Values estimated by a neural network for known or invented materials (not simulated directly).

compound, symmetry, theory, static dielectric constant ε_0
SrBi2O4, C2/m, ML-r²SCAN and r²SCAN+rVV10, 18
Hg2Cr3ScMg2Se9, P1, ML-r²SCAN and r²SCAN+rVV10, 15
W2CuHoO8, P2/c, ML-r²SCAN0, 16
Sn2CrMg3Rb6O12, Pm, "ML-r²SCAN+U, with HSE06's ε∞", 9
Bi2Ga4CoO10, P21/c, ML-r²SCAN+U and PBEsol+U, 19
WNi2O5, Cc, ML-r²SCAN+U and HSE06, 17
Sn2Rb2O3, I213, ML-r²SCAN, 9
GeIn2As4O11, C2, ML-HSE06, 8
LiBSe2, I-42d, ML-r²SCAN, 8
InSr3N3, P21, ML-r²SCAN, 18
InNbW2O8, P3m1, ML-r²SCAN, 33
V2K2TeSe16S3, C222, ML-r²SCAN+U and HSE06, 9
TiZrY4CaSrO12, P-1, ML-r²SCANh, 25
Mn2LiO4, P-4m2, ML-r²SCAN+U and HSE06, 11
Sr2OI2, Ibam, ML-r²SCAN and r²SCAN+rVV10, 9
Ca2Nb2Al2PtO12, P21/c, ML-r²SCAN, 23
Sc2Te3, R-3, ML-r²SCAN, 23
CsK2TaTe4, I-42m, ML-r²SCAN+rVV10 and HSE06, 7
WTiMgO6, R3, ML-r²SCAN, 30
NiCu2Hf3S7, P21, ML-r²SCANh, 18
Ge2TeS3, I-4, ML-r²SCAN, 9
Al4Sb4S7O7F10, Cmc21, ML-r²SCAN+U and HSE06, 10
BiSmCaSrO6, Pc, ML-r²SCAN, 18
Mn6Hf2Si3S14, I-4, ML-r²SCANh, 12
RbNiBe3F9, P-6c2, ML-r²SCAN, 4.4
MgHf2O10As2, P21/c, ML-r²SCAN, 10
BaTaVO6, R3, ML-r²SCANh, 24
Cd2As2O7, C2/m, ML-HSE06, 10
Mg2ZnCu3O6, Pnma, ML-r²SCAN, 13
CdMg7K4Br20, I4/mmm, ML-r²SCAN and r²SCAN+rVV10, 8
Y2FeGaO6, P-43m, "ML-r²SCAN+U, with HSE06's ε∞", 22
KCoS2O8, P-1, ML-r²SCAN+U and HSE06, 8